Surrogate-model predictions

Within ML-predicted HSE06, an As_Zr-Fe_i pair in monoclinic ordered Hf0.5Zr0.5O2 (Pc, No. 7) (atomically ordered alloy) (remark: shallow levels aren't counted) is found to have a (+4/+3) level relative to the valence band maximum of 1.61 eV.